ML-r2SCAN gives cubic Mn2WTi in Fm-3m a wavelength of the reflectance dip of 474 nm.
ML-r2SCAN predicts that Ge4AuZn in P4/mmm has a lowest principal unscreened plasma frequency of 5.96 eV.